Rough figures, taken from calculations and perturbed at random

[approximate HSE06] monoclinic HfO2, Al at a site normally held by Hf as a nearest neighbour of a single Ca atom replacing Hf: binding energy (positive if they attract) (Fermi level at the conduction band's bottom) = 0.12 eV
[approximate HSE06] wurtzite AlN in P63mc, Hf_Al-Hf_Al complex: ε(+1/0) referenced to the valence band edge = 4.69 eV
[approximate HSE06] alpha-Al2O3 in R-3c, Hf_Al-Zn_Al pair: ε(+1/0) referenced to the valence band edge = 0.62 eV
[approximate HSE06] 4H-SiC, interstitial F and S occupying one C site side by side: +1/0 level, VBM-referenced = 3.11 eV